Formula & Symmetry & System & Functional & Remark & Result \\
\hline
TiVSb4 & Cm & (20-1) surface & ML-RPBE & - & ΔE_O (RPBE) -0.46 eV \\
AlGaP (Al fraction 0.3125)/GaAsP (P fraction 0.875) heterojunction, pseudomorphic on GaP(001) & - & - & ML-HSE06 + SOC & this method failed a lab check & conduction band lineup (second layer measured from the first layer) 0.18 eV \\
Ta$_{2}$Ti$_{2}$CdB$_{6}$ & R$\bar{3}$m, #166 & - & ML-r2SCAN & - & mean linear CTE at 300 K 6.6 ppm/K \\
Cs$_{6}$K$_{2}$TlF$_{11}$ & R3m, #160 & - & ML-r2SCAN & - & effective mass of holes 11.5 m0 \\
bilayer SiGe$_{2}$ & - & - & ML-r2SCAN+rVV10 & this method failed a lab check & interlayer separation energy 0.341 J/m^2 \\
Ni9Pt5 & Cmmm & (131) surface & ML-r2SCAN & - & surface formation energy 1.88 J/m^2 \\
Al$_{3}$Cr/a-HfO$_{2}$ & - & - & ML-r2SCAN & a learned potential made the glass & unrelaxed work of separation 1.81 J/m^2 \\
B$_{4}$C(010)/MoSe$_{2}$(0001) interface & - & - & ML-r2SCAN+rVV10 & this method failed a lab check & work of interfacial separation 0.72 J/m^2 \\
Sr & P6$_{3}$/mmc, #194 & iridium dissolved at low concentration & ML-r2SCAN & - & solution enthalpy referenced to the pure solute element 0.30 eV \\
P21/m HfS3(001) on I4/mmm Mn3Ga(001) & - & - & ML-r2SCAN+rVV10 & this method failed a lab check & work of interfacial separation 2.24 J/m^2 \\
Mn$_{4}$GaC$_{2}$ & P1, #1 & - & ML-PBEsol & - & bulk resistivity at room temperature 134 μΩ cm \\
Na3TlCl4 & Pmmm & - & ML-r2SCAN+rVV10 & - & E$_{f}$ -1.86 eV per atom \\
amorphous Se42Nb38Y12Sc8 oxynitride with 40% N & - & - & ML-r2SCAN & a learned potential made the glass & formation energy per atom -1.73 eV per atom \\
Ba2Ca3Tl3SeCl3O11 & P-1 & - & ML-r2SCAN & - & estimated bandgap energy 2.46 eV \\
amorphous Ge40Mg10Se40Bi10 & - & - & ML-r2SCAN+rVV10 & a learned potential made the glass & Young's modulus E 36.8 GPa \\
amorphous Ta$_{0.34}$La$_{0.29}$Ga$_{0.24}$Ti$_{0.13}$O$_{1.9}$ & - & - & ML-r2SCAN+rVV10 & a learned potential made the glass & Young's modulus E 92 GPa \\